Cu2BeSiTe4 (space group #121), tin atom occupying a copper lattice site by ML-r²SCAN+rVV10 with HSE06 band edges (remark: further charges may be stable) → (0/+1) thermodynamic transition level above the valence band edge 0.67 eV
potassium magnesium antimonide KMgSb (space group #129), native magnesium interstitial by ML-r²SCAN+rVV10 with HSE06 band edges (remark: further charges may be stable) → (0/+1) thermodynamic transition level above the valence band edge 1.47 eV
aluminum germanide Al6Ge5 (space group #167), arsenic atom occupying a germanium lattice site by ML-r²SCAN with HSE06 band edges (remark: further charges may be stable) → (0/+1) thermodynamic transition level above the valence band edge 0.82 eV
alpha-CdTeO3, native tellurium interstitial by ML-r²SCAN with HSE06 band edges (remark: further charges may be stable) → (0/+1) thermodynamic transition level above the valence band edge 2.28 eV
zinc arsenide ZnAs2 (space group #96), selenium atom occupying an arsenic lattice site by ML-DFT-HSE06 (remark: further charges may be stable) → (0/+1) thermodynamic transition level above the valence band edge 1.30 eV
aluminum nitride AlN (space group #186), silicon atom occupying an aluminum lattice site by ML-r²SCAN with HSE06 band edges (remark: further charges may be stable) → (0/+1) thermodynamic transition level above the valence band edge 5.37 eV
KPdAsS4 (space group #140), sulfur-on-potassium antisite defect by ML-DFT-HSE06 (remark: further charges may be stable) → (0/+1) thermodynamic transition level above the valence band edge 0.87 eV
thorium zirconium oxide ThZrO4 (space group #4), zirconium vacancy defect by ML-DFT-HSE06 (remark: further charges may be stable) → (0/+1) thermodynamic transition level above the valence band edge 1.15 eV
intermetallic HfNiSn (space group #216), arsenic atom occupying a tin lattice site by ML-DFT-HSE06 (remark: further charges may be stable) → (0/+1) thermodynamic transition level above the valence band edge 0.43 eV
strontium gallium oxide SrGa2O4 (space group #14), yttrium atom occupying a strontium lattice site by ML-DFT-HSE06 (remark: further charges may be stable) → (0/+1) thermodynamic transition level above the valence band edge 4.76 eV
Bi2SeS2 (space group #166), indium atom occupying a bismuth lattice site by ML-r²SCAN+rVV10 with HSE06 band edges (remark: further charges may be stable) → (0/+1) thermodynamic transition level above the valence band edge 0.11 eV
BeAl2SiP4 (space group I-4), P vacancy by ML-r²SCAN with HSE06 band edges (remark: further charges may be stable) → (0/+1) thermodynamic transition level above the valence band edge 1.30 eV
La2Li2O2TeSe (space group #99), fluorine atom occupying an oxygen lattice site by ML-DD-RSH-CAM (remark: further charges may be stable) → (0/+1) thermodynamic transition level above the valence band edge 3.17 eV
RbAlO2 (space group I-42d), Ba on Rb's site by ML-r²SCAN with HSE06 band edges (remark: further charges may be stable) → (0/+1) thermodynamic transition level above the valence band edge 5.54 eV
cobalt arsenide CoAs3 (space group #204), hydrogen interstitial defect by ML-DFT-HSE06 (remark: further charges may be stable) → (0/+1) thermodynamic transition level above the valence band edge 0.13 eV
magnesium fluoride MgF2 (space group #136), chlorine atom occupying a fluorine lattice site by ML-DFT-HSE06 (remark: further charges may be stable) → (0/+1) thermodynamic transition level above the valence band edge 1.61 eV
MgGa2ZrN4 (space group I-42m), Ga on Mg's site by ML-r²SCAN with HSE06 band edges (remark: further charges may be stable) → (0/+1) thermodynamic transition level above the valence band edge 3.41 eV
La2Zr2O7 pyrochlore, cerium atom occupying a lanthanum lattice site by ML-r²SCAN with HSE06 band edges (remark: further charges may be stable) → (0/+1) thermodynamic transition level above the valence band edge 2.74 eV
Si3N4 (space group #159), nitrogen vacancy defect by ML-r²SCAN with HSE06 band edges (remark: further charges may be stable) → (0/+1) thermodynamic transition level above the valence band edge 2.67 eV
scandium indium nitride ScIn4N5 (space group #36), native indium interstitial by ML-r²SCAN with HSE06 band edges (remark: further charges may be stable) → (0/+1) thermodynamic transition level above the valence band edge 1.52 eV
MgAl2SiN4 (space group #121), gadolinium atom occupying a magnesium lattice site by ML-r²SCAN with HSE06 band edges (remark: further charges may be stable; 4f levels left out) → (0/+1) thermodynamic transition level above the valence band edge 4.44 eV
barium scandium tantalum oxide Ba2ScTaO6 (space group #225), zirconium atom occupying a scandium lattice site by ML-r²SCAN with HSE06 band edges (remark: further charges may be stable) → (0/+1) thermodynamic transition level above the valence band edge 4.59 eV
Ba2YSbO6 (space group #225), nitrogen atom occupying an oxygen lattice site by ML-DD-RSH-CAM (remark: further charges may be stable) → (0/+1) thermodynamic transition level above the valence band edge 2.33 eV
intermetallic Cs4PtAu2 (space group #122), bismuth atom occupying a gold lattice site by ML-r²SCAN+rVV10 with HSE06 band edges (remark: further charges may be stable) → (0/+1) thermodynamic transition level above the valence band edge 0.44 eV
CaSc2Si2O8 (space group #2), scandium-on-calcium antisite defect by ML-r²SCAN with HSE06 band edges (remark: further charges may be stable) → (0/+1) thermodynamic transition level above the valence band edge 5.34 eV
K2SnH6 (space group Fm-3m), Yb on H's site by ML-r²SCAN with HSE06 band edges (remark: further charges may be stable) → (0/+1) thermodynamic transition level above the valence band edge 2.01 eV
TaPO5 (space group #14), hydrogen interstitial defect by ML-DFT-HSE06 (remark: further charges may be stable) → (0/+1) thermodynamic transition level above the valence band edge 4.45 eV
BaAsSe3 (space group #14), bromine atom occupying a selenium lattice site by ML-r²SCAN+rVV10 with HSE06 band edges (remark: further charges may be stable) → (0/+1) thermodynamic transition level above the valence band edge 1.17 eV
MgSeO4 (space group #62), hydrogen interstitial defect by ML-r²SCAN with HSE06 band edges (remark: further charges may be stable) → (0/+1) thermodynamic transition level above the valence band edge 3.52 eV
La2SeO6 (space group #19), zirconium atom occupying a lanthanum lattice site by ML-DFT-HSE06 (remark: further charges may be stable) → (0/+1) thermodynamic transition level above the valence band edge 3.46 eV
rubidium sodium molybdenum oxide Rb3NaMo2O8 (space group #164), niobium atom occupying a molybdenum lattice site by ML-r²SCAN with HSE06 band edges (remark: further charges may be stable) → (0/+1) thermodynamic transition level above the valence band edge 1.36 eV
SrZr(PO4)2 (space group P-1), Pr on Sr's site by ML-DFT-HSE06 (remark: further charges may be stable; 4f levels left out) → (0/+1) thermodynamic transition level above the valence band edge 5.03 eV